Approximate values from a learned model for materials that may not exist (not calculations).

Calculations on the (130) surface of O2AgAuSb [Cmmm] with ML-DFT-r2SCAN yield a work function of 4.67 eV. With ML-r2SCAN+rVV10, we obtain for non-crystalline Ba0.48Se0.31Zr0.21 (remark: a learned potential made the glass) a density of 4.86 g/cm³. With ML-DFT-r2SCAN, we obtain for Rb2Zr9Ir12Ge5Sb2 [P-4m2] a bulk modulus of 88 GPa. With ML-DFT-r2SCAN, we obtain for CoIrAs6 [C2/m] an estimated band gap of 0.00 eV.